1. Ti6CoO2 (P-62m): ML-r²SCAN elastic stiffness constant C33 292 GPa